## AgZn2InSe4 (0 1 0) in #31, from the bulk band edges
ML-r2SCAN results
IP: 5.73 eV

## Sr5ZrN4F2 in Amm2, (100) surface, from the bulk band edges
ML-r2SCAN results
IP: 2.13 eV

## CsBiS2 (0 1 0) in #14, from the bulk band edges
ML-HSE06 results
IP: 4.92 eV

## ZnSiAsP (0 1 0) in #9, from the bulk band edges
ML-r2SCAN results
IP: 5.40 eV

## HgAs2S4 (1 0 -4) in #14, from the bulk band edges
ML-r2SCAN+rVV10 results
IP: 5.96 eV

## GaSc3N4 in P2/c, (010) surface, from the bulk band edges
ML-HSE06 results
IP: 4.20 eV

## Cs2HfF6 in P-3m1, (0001) surface, from the bulk band edges
ML-r2SCAN results
IP: 8.39 eV

## CaTeO3 (calcium tellurite) in #4, (1 0 2) slab, from the bulk band edges
ML-HSE06 results
IP: 6.75 eV

## Li2Nb2SeS3 in P3m1, (10-12) surface, from the bulk band edges
ML-r2SCAN results
IP: 4.13 eV

## ScMnAsO (0 0 1) in #129, from the bulk band edges
ML-HSE06 results
IP: 5.23 eV

## CaMn(SeO4)2 (10-14) in #148, from the bulk band edges
ML-r2SCAN+U results
IP: 7.28 eV

## SrSnF6 in Fm-3m, (331) surface, from the bulk band edges
ML-HSE06 results
IP: 11.23 eV

## C12H8MoN2O4Zn (0 0 1) in #11, from the bulk band edges
ML-HSE06 results
IP: 7.15 eV

## Ca3Se2S (0 1 1) in #71, from the bulk band edges
ML-HSE06 results
IP: 5.26 eV

## Li4NH (lithium nitride hydride) in #6, (0 0 1) slab, from the bulk band edges
ML-HSE06 results
IP: 3.64 eV

## In(NH3)Br3 (1 0 1) in #2, from the bulk band edges
ML-HSE06 results
IP: 7.49 eV

## NiAs2O6 (1 1 1) in #60, from the bulk band edges
ML-r2SCAN+U results
IP: 8.18 eV

## TiZnTe3 in R-3, (31-42) surface, from the bulk band edges
ML-r2SCAN+U results
IP: 5.18 eV

## CaLa2Hf2Te5S3 in P-1, (01-1) surface, from the bulk band edges
ML-HSE06 results
IP: 5.44 eV

## GeSi3 (1 1 0) in #33, from the bulk band edges
ML-HSE06 results
IP: 5.00 eV

## Cd2HfSe4 (11-23) in #157, from the bulk band edges
ML-HSE06 results
IP: 6.01 eV

## RuSe2 (ruthenium diselenide) in #58, (1 1 0) slab, from the bulk band edges
ML-HSE06 results
IP: 5.55 eV

## K2Se5 (potassium pentaselenide) in #19, (1 1 0) slab, from the bulk band edges
ML-r2SCAN+rVV10 results
IP: 4.55 eV

## CsLaSe2 (01-12) in #166, from the bulk band edges
ML-r2SCAN+rVV10 results
IP: 4.71 eV